Surrogate-model predictions

HfO2 (Pca21), S_O-Y_Hf pair by ML-HSE06 (remark: shallow levels aren't counted) => +1/-1 level relative to the VBM 2.22 eV
c-In2O3, C_O-V_In complex by ML-predicted HSE06 (remark: shallow levels aren't counted) => transition level above valence band (+5/+3) 1.32 eV
diamond cubic Si (Fd-3m), nearest-neighbour pair of Zn at a site normally held by Si and the Cl interstitial by ML-HSE06 (remark: shallow levels aren't counted) => 0/-1 charge-state transition energy above the VBM 0.48 eV
4H-SiC, Ge_C-C_i pair by ML-HSE06 (remark: shallow levels aren't counted) => +3/+2 thermodynamic level (from VBM) 0.25 eV
wurtzite GaN, 1NN complex of a single N interstitial with the C_N substitutional defect by ML-predicted HSE06 (remark: shallow levels aren't counted) => ε(+4/+3) above the valence band maximum 0.33 eV
α-quartz SiO2, complex of gallium in place of one silicon atom and scandium on the silicon site by ML-estimated HSE06 (remark: shallow levels aren't counted) => -1/-2 level relative to the VBM 3.27 eV
A-type La2O3, nearest-neighbor pair of interstitial Co and substitutional K on the La sublattice by ML-estimated HSE06 (remark: shallow levels aren't counted) => 0/-1 thermodynamic level (from VBM) 2.8 eV
α-Al2O3, Ge on the Al site paired with interstitial Cu by ML-predicted HSE06 (remark: shallow levels aren't counted) => (0/-2) level measured from the valence band maximum 7.07 eV
HfZrO4 (Pc), carbon replacing a hafnium atom next to substitutional nitrogen on the oxygen sublattice, an ordered alloy by surrogate HSE06 (remark: shallow levels aren't counted) => thermodynamic -3/-5 level above the valence band 5.29 eV
wurtzite ZnO, Al on Zn's site next to interstitial Mn by ML-predicted HSE06 (remark: shallow levels aren't counted) => ε(+3/+2) referenced to the valence band edge 1.07 eV
tetragonal rutile SnO2, Ca_Sn-La_Sn complex by ML-predicted HSE06 (remark: shallow levels aren't counted) => (-1/-2) level measured from the valence band maximum 1.63 eV
rutile GeO2, nearest-neighbour configuration of one S atom in place of a host O atom and substitutional Li on the Ge site by ML-predicted HSE06 (remark: shallow levels aren't counted) => energy of the -2/-3 transition above the valence band top 2.54 eV
2H-WSe2 (P63/mmc), nearest-neighbor pair of a Ni_i interstitial and substitutional rhenium on the tungsten sublattice by estimated HSE06 (remark: shallow levels aren't counted) => transition level above valence band (+1/0) 0.9 eV
bixbyite Y2O3, nearest-neighbor pair of an arsenic atom occupying an yttrium site and substitutional silver on the yttrium sublattice by ML-estimated HSE06 (remark: shallow levels aren't counted) => +2/+1 ionization level above the VBM 0.94 eV
InGaZnO4 (P2/m), Hf-on-Zn substitution directly beside one Se atom in place of a host O atom, an ordered alloy by ML-HSE06 (remark: shallow levels aren't counted) => ε(+4/+2) above the valence band maximum 0.36 eV
wurtzite AlN, one As atom in place of a host N atom next to Ca substituting for Al by surrogate HSE06 (remark: shallow levels aren't counted) => +5/+4 level relative to the VBM 0.04 eV
β-Si3N4, vacant Si site and the Cr interstitial side by side by estimated HSE06 (remark: shallow levels aren't counted) => -1/-2 level, VBM-referenced 2.54 eV
β-Ga2O3 (C2/m), nearest-neighbor pair of the gallium vacancy and a Li_Ga substitution by surrogate HSE06 (remark: shallow levels aren't counted) => energy of the 0/-1 transition above the valence band top 1.77 eV
wurtzite BeO, Zr on the Be sublattice next to an extra K atom between lattice sites by ML-HSE06 (remark: shallow levels aren't counted) => +1/-1 level relative to the VBM 7.62 eV
diamond, Si on the C sublattice next to a single Cu interstitial by ML-HSE06 (remark: shallow levels aren't counted) => transition level for +1/0 relative to the VBM 3.35 eV
HfSiO4 (I41/amd), nearest-neighbour configuration of a single Sn atom replacing Hf and P at a site normally held by Si by surrogate HSE06 (remark: shallow levels aren't counted) => -1/-3 level, VBM-referenced 6.1 eV